{"compound": "TlBeCl3", "space_group": "C2/m", "method": "ML-r2SCAN+rVV10", "hole mass [m_e]": 1.97}